| formula | space group | system | functional | remark | formation energy of the defect with the Fermi level at mid-gap, under growth conditions that favour it [eV] |
|---|---|---|---|---|---|
| tetragonal Ba$_{2}$CaTeO$_{6}$ | I4/m | oxygen vacancy defect | an ML model of the study of a defect (r2SCAN, against HSE06's band edges) | further charges may be stable | 1.6 |